Output of a DFT surrogate for materials that may not exist (not first-principles results).

Calculations on AgY5Te4Se4 (P-42m, #111) with ML-r2SCAN and r2SCAN+rVV10 yield an ε(0) of 15.9.
Calculations on C17H12N2O (P-1, #2) with ML-r2SCAN meta-GGA yield an ε(0) of 4.10.
Calculations on Li5ReO6 (C2/m, #12) with ML-DFT (PBEsol) yield an ε(0) of 24.0.
Calculations on PbInS2Br (P21/m) with ML-r2SCAN+rVV10 and HSE06 yield an ε(0) of 25.6.
Calculations on Nd3CuSnS7 (P63, #173) with ML-r2SCAN and r2SCAN+rVV10 yield an ε(0) of 15.0.
Calculations on Sr3CaCo4Si6Ge2O24 (R3m, #160) with ML-r2SCAN+U and HSE06 yield an ε(0) of 10.0.
Calculations on ZnTiAs2O6 (P1, #1) with ML-r2SCAN meta-GGA yield an ε(0) of 12.8.
With ML-r2SCAN meta-GGA, we obtain for ZnBeSe2 (Pna21, #33) an ε(0) of 8.6.
Calculations on Be2SnGeAs4 (I-4, #82) with ML-r2SCANh yield an ε(0) of 12.1.
With ML-r2SCAN meta-GGA, we obtain for ScP3O9 (Cc, #9) an ε(0) of 6.18.
With ML-r2SCAN and r2SCAN+rVV10, we obtain for NaLiCeSe3 (P21/m, #11) an ε(0) of 15.0.
Calculations on Ca6N3Br2F (P-3m1, #164) with ML-r2SCAN meta-GGA yield an ε(0) of 13.6.
Calculations on Sr4Ca2Y6O15 (Pnma) with ML-HSE06 hybrid DFT yield an ε(0) of 19.1.
With ML-r2SCAN0, we obtain for Ba2Ge3O8 (P21/c, #14) an ε(0) of 8.6.
With ML-r2SCAN meta-GGA, we obtain for AlTaO4 (C2/c, #15) an ε(0) of 17.1.
With ML-r2SCAN and r2SCAN+rVV10, we obtain for CaS2 (I4/mcm, #140) an ε(0) of 10.2.